Rough figures, taken from calculations and perturbed at random

4H-SiC, Be_Si-Ge_Si pair
functional: approximate HSE06
remark: Be_Si–Ge_Si(+1) may not be converged; at or just beyond a band edge in HSE06
depth of the +1/0 level below the CBM: 3.43 eV

wurtzite GaN, Be on Ga's site next to Zn on Ga's site
functional: approximate HSE06
pair binding energy for a Fermi level at the conduction band's bottom: -0.38 eV

SiGe, Co on interstitial sites [0], ordered zinc-blende, unpaired electrons: 1
functional: approximate r2SCAN
remark: The lowest form's or the saddle's largest moves, in the smaller cell and then in HSE06, add up to over 0.8 Å, so HSE06's value is less sure; In HSE06 the form with 3 unpaired electrons is 0.11 eV lower, and its own barrier is 0.89 eV
migration barrier (in all three dimensions): 0.24 eV

La2O3 (P-3m1), interstitial tin diffusion, hexagonal, charge 0
functional: approximate r2SCAN
migration barrier (within the (0 0 1) plane): 1.11 eV

bulk 2H-MoS2, C on S's site next to a vacancy of Mo
functional: approximate HSE06
remark: C_S–v_Mo can rearrange into a lower defect
fixed-charge binding energy for C_S(0) + v_Mo(-1) → C_S–v_Mo(-1): 2.45 eV

CaF2 (Fm-3m), complex of Y substituting for Ca and a vacant F site at nearest-neighbour separation
functional: approximate HSE06
neutral complex dissociation energy: 1.36 eV

HfO2 (Pca21), Ti replacing a Hf atom paired with a H atom at an interstitial site
functional: approximate HSE06
fixed-charge binding energy for Ti_Hf(+1) + H_i(+1) → Ti_Hf–H_i(+2): 0.59 eV

LaAlO3, S interstitial, q = -2, rhombohedral
functional: approximate r2SCAN
rate-limiting migration barrier (in all three dimensions): 2.42 eV

baddeleyite (ZrO2), Ca substituting for Zr next to Sc at a Zr site
functional: approximate HSE06
pair binding energy for a Fermi level at the conduction band's bottom: -0.51 eV

BN, Cr in interstitial configuration [0], hexagonal
functional: approximate r2SCAN
remark: At the highest saddle the closed shell isn't the lowest electronic state; If the spin changes on the way, to 4 unpaired electrons, the barrier in r2SCAN could be as low as 0.35 eV; If the spin changes on the way, to 4 unpaired electrons, the barrier in HSE06 could be as low as 0.19 eV; If the spin changes on the way, to 2 unpaired electrons, the barrier in r2SCAN in the smaller cell could be as low as 1.31 eV
migration energy (within the (0 0 1) plane): 2.15 eV

fluorite-type CoSi2, Pt_Co–V_Co complex
functional: approximate r2SCAN
migration enthalpy (in all three dimensions): 3.53 eV

YF3 (Pnma), F-site O with an adjacent F vacancy [0], orthorhombic
functional: approximate r2SCAN
migration barrier (in all three dimensions): 0.68 eV